Estimated by a model fitted to DFT

Within surrogate r2SCAN+rVV10, a Zr₃AlN(001)/Hf₂N₂S(0001) stack (remark: this method failed a lab check: work of separation) is found to have a work of interfacial separation of 2.55 J/m2.
Within surrogate r2SCAN+rVV10, I4mm BaSrTi2O6(100) [perovskite (110)] on P-43m Cu3VSe4(110) is found to have a work of interfacial separation of 0.98 J/m2.
a Pt₂Si₃(0001)/Ni₃S₂(101̄1) stack was studied in surrogate r2SCAN+rVV10, where its work of interfacial separation equals 1.62 J/m2.
a Cs₂PtCl₆(111)/V₂O₅(001) stack was studied in surrogate r2SCAN+rVV10, where its work of interfacial separation equals 0.17 J/m2.